Calculated results with some random noise added

[approximate hybrid DFT (HSE06)] magnesia (MgO), B-on-Mg substitution neighboring a F-on-O substitution (remark: B_Mg–F_O can rearrange into a lower defect; some electrons of B_Mg(-2) may be the host's own): association energy for (B_Mg–F_O)′ formed from B_Mg′′ + F_O^• (positive if bound) = 1.86 eV